Surrogate-model predictions

Calculations on Pt2Si(101) [I4/mmm] on top of Ti9Se2(010) [Pbam] with ML-estimated r2SCAN+rVV10 yield a work of separation of 2.69 J/m^2.
Calculations on F-43m BAs(110) on F-43m HoAuSn(110) with ML-estimated r2SCAN+rVV10 yield a work of separation of 1.78 J/m^2.
Calculations on Fm-3m Ni(100) on P63/m Ti3Se4(11-20) with ML-estimated r2SCAN+rVV10 yield a work of separation of 2.1 J/m^2.
Calculations on PrHg(100) [Pm-3m] on top of Ru(10-10) [P6_3/mmc] with ML-estimated r2SCAN+rVV10 yield a work of separation of 4.01 J/m^2.
With ML-estimated r2SCAN+rVV10, we obtain for P6/mmm YSi2(10-10) on P4/nmm HfSiS(001) a work of separation of 0.43 J/m^2.
With ML-estimated r2SCAN+rVV10, we obtain for Pd(100) [Fm-3m] on top of SrHfO3(010) [Pnma] (remark: this method failed a lab check: work of separation) a work of separation of 1.5 J/m^2.
Calculations on SrF2(111) [Fm-3m] on top of Ba3P2O8(0001) [R-3m] with ML-estimated r2SCAN+rVV10 yield a work of separation of 0.34 J/m^2.
With ML-estimated r2SCAN+rVV10, we obtain for I4/mmm SrO2(001) on P-421m BaTe3(001) a work of separation of 0.24 J/m^2.
Calculations on P63/mmc SrIn2P2(0001) on R-3 ZnPtF6(01-12) with ML-estimated r2SCAN+rVV10 yield a work of separation of 1.23 J/m^2.
Calculations on AlAs(100) [F-43m] on top of MgBe2N2(10-11) [P-3m1] with ML-estimated r2SCAN+rVV10 yield a work of separation of 0.89 J/m^2.
Calculations on KErS2(0001) [R-3m] on top of Li2CeP2(0001) [P-3m1] with ML-estimated r2SCAN+rVV10 yield a work of separation of 0.61 J/m^2.
With ML-estimated r2SCAN+rVV10, we obtain for Cu3Au(111) on KCl(001) (rock salt structure) (remark: this method failed a lab check: a work of adhesion's change between two substrates) a work of separation of 0.39 J/m^2.
Calculations on Cu(100) [Fm-3m] on top of As(0001) [R-3m] with ML-estimated r2SCAN+rVV10 yield a work of separation of 1.42 J/m^2.
With ML-estimated r2SCAN+rVV10, we obtain for ZnIn2Te4(001) [I-4] on top of ZnSe2(100) [Pa-3] a work of separation of 0.57 J/m^2.
With ML-estimated r2SCAN+rVV10, we obtain for P-3m1 Ni2In3(10-10) on Pm-3m NbO(100) a work of separation of 2.92 J/m^2.
With ML-estimated r2SCAN+rVV10, we obtain for BeSiN2(100) [Pna2_1] on top of Rb2HgO2(110) [I4/mmm] a work of separation of 1.43 J/m^2.